Predictions of a model fitted to DFT for possibly hypothetical materials (not calculations):

## Ba₅Sn₂W₂O₁₃ [P-1, No. 2]
ML-G0W0 with spin-orbit coupling results
estimated band gap: 2.79 eV

## Si3B3O9N [P-6c2]
ML-r2SCAN meta-GGA results
hole mass: 5.9 m_e

## RbCa₃Ni₂ [Fdd2, No. 43]
ML-DFT (PBEsol) results
phonon-limited resistivity at 300 K: 38.5 μΩ cm

## CuMnGaSe₃ [Cm, No. 8], selenium monovacancy (V_Se), in the growth that favours it most
ML-r2SCAN with HSE06 band edges results
remark: further charges may be stable
formation energy with Fermi level in mid gap: 1.86 eV

## 1L PbI₂ on a Ni (111) electrode
ML-r2SCAN+rVV10 with HSE06 band edges results
remark: this method failed a lab check
electron barrier: -0.09 eV

## YPd₃ (100) [Pm-3m]/HfO₂ (111) [Fm-3m] interface
ML-r2SCAN+rVV10 with HSE06 band edges results
remark: this method failed a lab check
electron barrier: 1.66 eV

## LaSbS₃ [P2₁2₁2₁, No. 19], antisite antimony on the sulfur sublattice (Sb_S), in the growth that favours it most
ML-r2SCAN with HSE06 band edges results
remark: further charges may be stable
formation energy with Fermi level in mid gap: 1.38 eV

## C₁₄H₁₂N₂NiO₂ [P2₁/c, No. 14]
ML-r2SCANh results
electronic permittivity: 3.06

## BaCu4Ag [F-43m], neutral Cu vacancy, Cu-rich
ML-r2SCAN+rVV10 results
defect formation energy: 0.26 eV

## AgBiF4 [I41/amd]
ML-r2SCAN meta-GGA results
energy of formation: -2.12 eV/atom

## SrSc₄HgGeS₁₀ [Ama2, No. 40]
ML-r2SCAN+rVV10 results
bulk modulus: 58 GPa

## PtGa₈O₈(211) surface [Fm-3m, No. 225]
ML-RPBE results
adsorption energy of CO by RPBE: -0.79 eV

## Ti₂CoAl₈ [P4/mmm, No. 123]
ML-DFT (PBEsol) results
phonon-limited resistivity at 300 K: 17.6 μΩ cm

## ZrS₃ (001) [P2₁/m]/SrMg₂N₂ (10-11) [P-3m1], fit 3
ML-r2SCAN+rVV10 results
remark: this method failed a lab check
work of separation: 0.60 J/m²

## InP/In0.375Ga0.625As0.8125Sb0.1875 on In0.3125Al0.25Ga0.4375As(110)
ML-HSE06+SOC results
remark: this method failed a lab check
hole barrier from the first layer into the second: -0.69 eV

## melt-quenched amorphous silicon boron sodium oxide (Si₀.₄₉B₀.₄₉Na₀.₀₂O₁.₇₂₅)
ML-r2SCAN meta-GGA results
remark: a learned potential made the glass
static dielectric constant: 3.73